# Neural-network predictions for known or invented materials (not calculations)

Calculations on oxygen vacancy (V_O) diffusion in Bi2Ti2O7 (bismuth pyrotitanate) in P2_12_12_1 (ion charge: -2, path: the easiest) with ML-HSE06 on a learned potential's paths yield a diffusion barrier of 0.56 eV.
With ML-DFT (r2SCAN), we obtain for the (100) surface plane of TiScC2 in I4_1/amd a workfunction of 4.29 eV.